ML estimates for real and hypothetical materials

Formula & Functional & Remark & Electron barrier [eV] \\
\hline
NbCr$_{2}$–InAlP$_{2}$(001) interface & ML-r2SCAN with HSE06 band edges & this method failed a lab check & 1.01 \\
TaNi3 on H-terminated diamond(001) & ML-r2SCAN with HSE06 band edges & this method failed a lab check & 4.78 \\
pentatitanium trisilicide–AlGaN$_{2}$(0001) interface & ML-r2SCAN with HSE06 band edges & this method failed a lab check & 0.66 \\
VPd2 on AlN(000-1) & ML-r2SCAN with HSE06 band edges & this method failed a lab check & 2.69 \\
dicobalt silicide–silicon(111) interface & ML-r2SCAN with HSE06 band edges & this method failed a lab check & 0.55 \\
NbPd3 on 6H-SiC(000-1) & ML-r2SCAN with HSE06 band edges & this method failed a lab check & 1.00 \\
Be4B on CdZnTe2(110) & ML-r2SCAN with HSE06 band edges & this method failed a lab check & 0.30 \\
Zr3Co on Si(001) & ML-r2SCAN with HSE06 band edges & this method failed a lab check & 0.27 \\
Au3In on 4H-SiC(0001) & ML-r2SCAN with HSE06 band edges & this method failed a lab check & 1.57 \\
YSn$_{3}$–aluminum nitride (000$\bar{1}$) interface & ML-r2SCAN with HSE06 band edges & this method failed a lab check & 2.27 \\
scandium diboride–β-Ga$_{2}$O$_{3}$($\bar{2}$01) interface & ML-r2SCAN with HSE06 band edges & this method failed a lab check & -0.26 \\
NbGa$_{3}$–zinc oxide (0001) interface & ML-r2SCAN with HSE06 band edges & this method failed a lab check & -0.01 \\
Ni2Si on c-BN(001) & ML-r2SCAN with HSE06 band edges & this method failed a lab check & 3.32 \\
Hf$_{2}$Au–zinc oxide (10$\bar{1}$0) interface & ML-r2SCAN with HSE06 band edges & this method failed a lab check & -0.30 \\
erbium antimonide–Cd$_{2}$SeTe(001) interface & ML-r2SCAN with HSE06 band edges & this method failed a lab check; 4f levels left out & -0.08 \\
NbIr–α-Ga$_{2}$O$_{3}$(0001) interface & ML-r2SCAN with HSE06 band edges & this method failed a lab check & 0.54 \\
NbNi$_{3}$–cadmium sulfide (0001) interface & ML-r2SCAN with HSE06 band edges & this method failed a lab check & -0.05 \\
AuGa$_{2}$–aluminum nitride (000$\bar{1}$) interface & ML-r2SCAN with HSE06 band edges & this method failed a lab check & 2.66 \\
Ru2B3 on AlGaN2(000-1) & ML-r2SCAN with HSE06 band edges & this method failed a lab check & 1.55 \\
PtGe2 on GaP(001) & ML-r2SCAN with HSE06 band edges & this method failed a lab check & 1.40 \\
hafnium trialuminide–diamond(110) interface & ML-r2SCAN with HSE06 band edges & this method failed a lab check & 4.36 \\
YRh$_{5}$–indium arsenide (001) interface & ML-r2SCAN with HSE06 band edges & this method failed a lab check & -0.45 \\
V3B2 on GaSb(110) & ML-r2SCAN with HSE06 band edges & this method failed a lab check & 0.27 \\
MoSi2 on Ge(110) & ML-r2SCAN with HSE06 band edges & this method failed a lab check & 0.58 \\